Neural-network predictions

## Rb4SiO4 (space group P-1)
ML-r²SCAN results
strongest infrared line's intensity: 818 km/mol

## orthorhombic ScYH2O4 (space group Cmc21, #36)
ML-r²SCAN and HSE06 results
strongest infrared line's intensity: 1647 km/mol

## NaSrBi2F9 (space group R3)
ML-r²SCAN results
strongest infrared line's intensity: 980 km/mol

## orthorhombic Al2BaS4 (space group Cccm, #66)
ML-r²SCAN+rVV10 and r²SCAN results
strongest infrared line's intensity: 1012 km/mol

## rhombohedral SmKO2 (space group R-3m, #166)
ML-r²SCAN results
strongest infrared line's intensity: 2072 km/mol

## Na3Mg2Cl7 (space group I4/mmm)
ML-r²SCAN+rVV10 and r²SCAN results
strongest infrared line's intensity: 763 km/mol

## orthorhombic BaSe2 (space group Immm, #71)
ML-r²SCAN+rVV10 and r²SCAN results
strongest infrared line's intensity: 119 km/mol

## triclinic CrCd2Pb2O9 (space group P-1, #2)
ML-r²SCAN+U and HSE06 results
strongest infrared line's intensity: 1501 km/mol

## rhombohedral InAlSc2O6 (space group R3, #146)
ML-r²SCAN+U and HSE06 results
strongest infrared line's intensity: 2600 km/mol

## BiS2 (space group Cmc21)
ML-r²SCAN results
strongest infrared line's intensity: 515 km/mol

## tetragonal MgHgTe2 (space group P-4m2, #115)
ML-r²SCAN+rVV10 and r²SCAN results
strongest infrared line's intensity: 357 km/mol

## orthorhombic H3OCaCl3 (space group Pnma, #62)
ML-r²SCAN+rVV10 and r²SCAN results
strongest infrared line's intensity: 2208 km/mol